Rough figures, taken from calculations and perturbed at random.

Our approximate HSE estimate of the binding energy (positive if they attract) (Fermi level at the valence band's top) for Cl on C's site next to interstitial N in 4H-SiC (P63mc) (remark: Cl_C–N_i(+2) is lower with its parts further apart; N_i can rearrange into a lower defect) is about -2.03 eV.
The binding energy (positive if they attract) (Zr_In(+1) + v_O(+2) → Zr_In–v_O(+3)) for an O vacancy next to a Zr-for-In substitution in bixbyite indium oxide (Ia-3, No. 206), according to approximate HSE, is about -1.25 eV.
In the case of a F-for-O substitution next to an Al-for-Ti substitution in rutile titanium dioxide (P42/mnm, No. 136) (remark: sensitive to the host's soft mode), the binding energy (positive if they attract) (Al_Ti(0) + F_O(+1) → Al_Ti–F_O(+1)) from approximate HSE is 0.0 eV.
In approximate r²SCAN, the binding energy (positive if they attract) (Be_Ga(-1) + F_O(+1) → Be_Ga–F_O(0)) associated with a F-for-O substitution next to a Be-for-Ga substitution in monoclinic gallium oxide is 1.06 eV.
We report the approximate r²SCAN binding energy (positive if they attract) (Ti_Hf(-1) + v_Si(-4) → Ti_Hf–v_Si(-5)) for a Si vacancy next to a Ti-for-Hf substitution in zircon-type hafnium silicate (remark: the host may rearrange around Ti_Hf–v_Si(-5); Ti_Hf–v_Si(-5) may not be converged; Ti_Hf–v_Si can rearrange into a lower defect; v_Si(-4) may not be converged; v_Si can rearrange into a lower defect) as -0.94 eV.
The entry for a N-for-O substitution next to a Ca-for-Ga substitution in monoclinic gallium oxide records the approximate HSE binding energy (positive if they attract) (Fermi level at the conduction band's bottom) as -0.52 eV.
Method: approximate HSE; property: binding energy (positive if they attract) (Fermi level at the conduction band's bottom); structure: Be at an interstitial site next to a Ca-for-Ga substitution in α-gallium nitride; value: 1.6 eV.
According to approximate PBE0, the binding energy (positive if they attract) (C_O(-1) + W_Hf(+1) → C_O–W_Hf(0)) for C on O's site next to W on Hf's site in monoclinic HfO2 (P21/c) (remark: C_O–W_Hf can rearrange into a lower defect) equals 2.9 eV.
System: F on O's site next to Ti on Mg's site in MgO (Fm-3m); functional: approximate PBE0; binding energy (positive if they attract) (F_O(+1) + Ti_Mg(+2) → F_O–Ti_Mg(+3)): -0.92 eV.
